However they are worded, all statements below give machine-learned estimates of the named method's results, not calculations or measurements. Some random noise has been added.

Q: What is the ML-estimated r2SCAN segregation energy (final minus initial energy as the dopant leaves the semiconductor interior for the best interface site) for an interface between YGe and Si(110) containing the Mn_i defect (remark: an idealized interface)? A: -3.0 eV.
According to ML-estimated r2SCAN, the dopant segregation energy for a substitutional C atom at the buried interface of YPb2-covered SiGe(110) (remark: an idealized interface) equals about -0.9 eV.
In this work, the interfacial segregation energy for Ta at an interstitial site at the buried interface of RhSi-covered Si(110) (remark: an idealized interface) at the ML-estimated r2SCAN level is -2.52 eV.
Question: For substitutional Ga at the SiGe(001) face beneath a layer of YRh2 (remark: an idealized interface), what is the bulk-to-interface segregation energy in ML-estimated r2SCAN? Answer: about -1.1 eV.
According to ML-estimated r2SCAN, the best-site segregation energy for Fe at an interstitial site sitting between the ZrNi2Ga film and the SiGe(001) surface (remark: an idealized interface) equals -3.2 eV.
In the ML-estimated r2SCAN description of the EuSi2/Ge(110) interface with substitutional C (remark: an idealized interface), the segregation energy (negative when the best interface site is more stable than a site inside the semiconductor) is about -2.24 eV.
The ML-estimated r2SCAN value of the interfacial segregation energy (energy at the preferred interface site, taking the semiconductor interior as zero) for a single Pt interstitial placed at the Y-on-Si(110) interface (remark: an idealized interface) is -2.8 eV.
We report the ML-estimated r2SCAN interfacial segregation energy for amorphous PrYO3 on Ge(001) with one Sc atom in an interstitial position at the interface (remark: an idealized interface; a learned potential made the glass) as -3.6 eV.
ML-estimated r2SCAN predicts the interface segregation energy (lowest-energy interface site minus semiconductor bulk site) for Sb occupying one Si site at the interface of SiGe(001) with an overlayer of OsO2 (relaxed from COD 9007542) (remark: an idealized interface) to be -1.52 eV.
The table lists the ML-estimated r2SCAN segregation energy (best interface site versus semiconductor bulk, negative values favour pile-up) for C on a host lattice site placed at the Ir2Si (Co2Si type)-on-Ge(111) interface (remark: an idealized interface) as -0.1 eV.
With the ML-estimated r2SCAN functional, the segregation energy (best interface site versus semiconductor bulk, negative values favour pile-up) for V3Ge on Si(110) with an extra Nb atom between lattice sites at the interface (remark: an idealized interface) works out to -2.6 eV.
The table lists the ML-estimated r2SCAN interface segregation energy (lowest-energy interface site minus semiconductor bulk site) for the Cu interstitial at the interface of Si(111) with an overlayer of Ta2AlC (remark: an idealized interface) as -2.0 eV.
In this work, the energy of segregation (dopant at the optimal interface site minus dopant in the semiconductor) for Li at an interstitial site located at the Si(001)/Pd2As boundary (remark: an idealized interface) at the ML-estimated r2SCAN level is -0.7 eV.
ML-estimated r2SCAN segregation energy per dopant atom for the Nb interstitial at the interface between Cr and SiGe(001) (remark: an idealized interface): about -1.93 eV.
In the case of interstitial Ag at an interface site in the CoSi/SiGe(110) stack (remark: an idealized interface), the segregation energy (energy change on moving the dopant from inside the semiconductor to its most stable interface site) from ML-estimated r2SCAN is -2.31 eV.
For a system consisting of the Mg_Si substitutional defect sitting between the YGa2 film and the SiGe(001) surface (remark: an idealized interface), the ML-estimated r2SCAN segregation energy per atom (most stable interface position minus a position inside the semiconductor) is -2.22 eV.
For an interstitial H atom in the interfacial region of VSi2 (CrSi2 type)/Si(110) (remark: an idealized interface), the segregation energy (negative when the best interface site is more stable than a site inside the semiconductor) expected from ML-estimated r2SCAN is about -1.22 eV.
Turning to the Ti/Si(001) heterointerface hosting one In atom in place of a host Si atom (remark: an idealized interface), the ML-estimated r2SCAN segregation energy amounts to -1.15 eV.
